Estimated by a model fitted to DFT

| compound | space group | system | theory | result |
|---|---|---|---|---|
| diamond (C) | - | interstitial F atom next to an interstitial H atom | ML-estimated DFT-HSE06 | binding energy (positive if they attract) (F_i(-1) + H_i(+1) → F_i–H_i(0)) 2.63 eV |
| baddeleyite-type HfO2 | - | Mg-on-Hf substitution next to a Mn-on-Hf substitution | ML-DFT-HSE06 | binding energy (positive if they attract) (Mg_Hf(-2) + Mn_Hf(0) → Mg_Hf–Mn_Hf(-2)) 0.3 eV |
| HfZrO4 | Pc | Ba on Zr's site next to Cu on Hf's site, an ordered alloy | estimated DFT-HSE06 | binding energy (positive if they attract) (Ba_Zr(0) + Cu_Hf(0) → Ba_Zr–Cu_Hf(0)) 1.77 eV |
| cubic Y2O3 | - | Nb-on-Y substitution next to a Sn-on-Y substitution | ML-estimated DFT-HSE06 | binding energy (positive if they attract) (between neutral defects) 1.35 eV |
| cuprite (Cu2O) | - | P-on-Cu substitution next to an interstitial N atom | surrogate DFT-HSE06 | binding energy (positive if they attract) (P_Cu(0) + N_i(0) → P_Cu–N_i(0)) 1.64 eV |
| InGaZnO4 | P2/m | B on Zn's site next to Ti on Zn's site, an ordered alloy | surrogate DFT-HSE06 | binding energy (positive if they attract) (between neutral defects) -0.33 eV |
| beta-Ga2O3 | - | Sn-on-Ga substitution next to an interstitial Ni atom | surrogate DFT-HSE06 | binding energy (positive if they attract) (Sn_Ga(+1) + Ni_i(+1) → Sn_Ga–Ni_i(+2)) -0.54 eV |
| theta-Al2O3 | - | P-on-Al substitution next to an interstitial Cl atom | surrogate DFT-HSE06 | binding energy (positive if they attract) (P_Al(-2) + Cl_i(-1) → P_Al–Cl_i(-3)) 0.25 eV |
| zinc-blende Si0.5Ge0.5 | - | Pt-on-Si substitution next to a vacancy on the Si sublattice, chemically ordered alloy | ML-estimated DFT-HSE06 | binding energy (positive if they attract) (between neutral defects) 0.82 eV |
| hexagonal La2O3 | P-3m1 | C on La's site next to Si on La's site | surrogate DFT-HSE06 | binding energy (positive if they attract) (C_La(+2) + Si_La(+1) → C_La–Si_La(+3)) 0.75 eV |
| anatase TiO2 | I41/amd | Lu on Ti's site next to N on O's site | ML-DFT-HSE06 | binding energy (positive if they attract) (Lu_Ti(-1) + N_O(+5) → Lu_Ti–N_O(+4)) 0.43 eV |
| zinc-blende GaAs | #216 | Nb-on-Ga substitution next to interstitial As | surrogate DFT-HSE06 | binding energy (positive if they attract) (Nb_Ga(0) + As_i(+1) → Nb_Ga–As_i(+1)) 1.14 eV |
| 4H-SiC | P63mc | Mg on C's site next to interstitial vanadium (V, which isn't a vacancy) | surrogate DFT-HSE06 | binding energy (positive if they attract) (Mg_C(-1) + vanadium_i(+1) → Mg_C–vanadium_i(0)) 2.8 eV |
| 2H-AlN | - | Ca-on-Al substitution next to an interstitial Fe atom | ML-predicted DFT-HSE06 | binding energy (positive if they attract) (Ca_Al(-1) + Fe_i(+1) → Ca_Al–Fe_i(0)) 0.91 eV |
| wurtzite ZnO | - | C-on-O substitution next to a N-on-O substitution | ML-DFT-HSE06 | binding energy (positive if they attract) (C_O(0) + N_O(-1) → C_O–N_O(-1)) 0.46 eV |
| α-SnO | P4/nmm | Na on Sn's site next to Sc on Sn's site | ML-predicted DFT-HSE06 | binding energy (positive if they attract) (between neutral defects) 0.87 eV |